trigonal Al23Se7 in P3m1
functional: ML-DFT-PBEsol
B_0: 61 GPa

triclinic Be9Nb9Fe2NiBi3O39 in P1
functional: ML-DFT (r2SCAN)
B_0: 151 GPa

rhombohedral DyPa3Bi2O12 in R3
functional: ML-DFT (r2SCAN)
B_0: 130 GPa

La2BiV3O12 in C2/c
functional: ML-DFT (r2SCAN)
B_0: 106 GPa

orthorhombic NaZrFe2N4 in Amm2
functional: ML-DFT (r2SCAN)
B_0: 112 GPa

monoclinic RhPt3Si4 in Pm
functional: ML-DFT-PBEsol
B_0: 204 GPa

tetragonal YAlCoSnIr in P4/mmm
functional: ML-DFT (r2SCAN)
B_0: 126 GPa

Mn9Cu9Sn2O29 in I4/mmm
functional: ML-DFT (r2SCAN)
B_0: 201 GPa